Surrogate-model predictions

* zinc blende gallium(III) arsenide [F-43m], antisite As on the Ga sublattice neighboring a Ge dopant on a Ga site (AsGa–GeGa): ML-HSE06 hybrid DFT binding energy (positive if they attract) (As_Ga(+2) + Ge_Ga(+1) → As_Ga–Ge_Ga(+3)) -0.57 eV
* wurtzite GaN [P63mc], C on Ga's site next to interstitial Fe: ML-estimated HSE06 hybrid DFT binding energy (positive if they attract) (Fermi level at the conduction band's bottom) 1.57 eV
* β-Ga2O3 [C2/m], C on O's site next to interstitial Mn: ML-estimated HSE06 hybrid DFT binding energy (positive if they attract) (C_O(+4) + Mn_i(+3) → C_O–Mn_i(+7)) -2.53 eV
* diamond cubic Si [Fd-3m], Pt on Si's site next to interstitial N: ML-HSE06 hybrid DFT binding energy (positive if they attract) (between neutral defects) 1.47 eV
* wurtzite aluminium nitride, Ba dopant on an Al site neighboring a Sn dopant on an Al site (BaAl–SnAl): estimated HSE06 hybrid DFT binding energy (positive if they attract) (Ba_Al(-1) + Sn_Al(+1) → Ba_Al–Sn_Al(0)) 0.57 eV
* hafnium dioxide (HfO2) [Pca21], Fe dopant on a Hf site neighboring a Mg dopant on a Hf site (FeHf–MgHf): surrogate HSE06 hybrid DFT binding energy (positive if they attract) (Fe_Hf(0) + Mg_Hf(-1) → Fe_Hf–Mg_Hf(-1)) 0.63 eV
* β-trisilicon tetranitride [P63/m], Mg dopant on a Si site neighboring a C interstitial (Mg_{Si}–C_{i}): ML-predicted HSE06 hybrid DFT binding energy (positive if they attract) (Mg_Si(-2) + C_i(-2) → Mg_Si–C_i(-4)) -1.55 eV
* monoclinic ZrO2 [P21/c], S on O's site next to interstitial H: ML-predicted HSE06 hybrid DFT binding energy (positive if they attract) (between neutral defects) 0.34 eV
* α-quartz germanium oxide [P3121], F dopant on an O site neighboring a Mg dopant on a Ge site (FO–MgGe): ML-HSE06 hybrid DFT binding energy (positive if they attract) (F_O(+1) + Mg_Ge(0) → F_O–Mg_Ge(+1)) 1.55 eV
* low quartz (silicon dioxide), Na dopant on a Si site neighboring a F interstitial (Na_{Si}–F_{i}): ML-estimated HSE06 hybrid DFT binding energy (positive if they attract) (Na_Si(+1) + F_i(+1) → Na_Si–F_i(+2)) 1.81 eV
* bixbyite indium sesquioxide [Ia-3], N dopant on an O site neighboring a Cu interstitial (N_{O}–Cu_{i}): ML-HSE06 hybrid DFT binding energy (positive if they attract) (N_O(+4) + Cu_i(+2) → N_O–Cu_i(+6)) -2.39 eV
* 4H-carborundum, Br dopant on a Si site neighboring a Ti dopant on a C site (BrSi–TiC): ML-estimated HSE06 hybrid DFT binding energy (positive if they attract) (Br_Si(0) + Ti_C(0) → Br_Si–Ti_C(0)) 1.61 eV